Estimates, from a fitted model

For each compound: ML-estimated average atomic volume [Å³]; ML-estimated thermal conductivity [W/(m K)]
NaSr₂FeO₆: 13.0 2.35
P2₁3 As₀.₇₅Hg₃P₀.₂₅O₄Cl: 16.4 0.85
P6̄2m Sc₃Os₅: 16.4 22.1
Ba₁₀H₄F₃O₃: 25 3.28
Na₂CdGe: 25 1.36
TeH₆Ta₂O₉: 10.9 1.21
PCsHgO4: 17.3 1.20
Cd₅Fe₃ClO₉: 13.3 3.59
Ba₂Sn₄Sb₅: 33 5.5
WH₆Al₂Se₂BO: 14.8 2.03
TiSeO₅: 13.1 3.21
KHS₂O₆F₂: 14.1 1.12
K₂BaTaB₅O₁₂: 13.7 1.81
Hf₅Rh₆Pd: 16.5 14.6
Cs₄CaH₅SeF₃O₃: 19.0 0.61
Sc₆Re₄Se₂₁: 23 3.38
Na₂SrV₂MgO₈: 13.0 2.56
TiAsBrO₆: 14.1 2.52
TlCS2: 22 1.04
Ga₂FeSb₄S₈Cl₄: 24 0.99
SrH2Cl2O7: 12.9 1.18
Zn₃Sr₄B₃O₉F₅: 12.4 2.29
H₁₈PN₃SC₆: 9.3 2.45
LiPrTiO₄: 12.0 1.95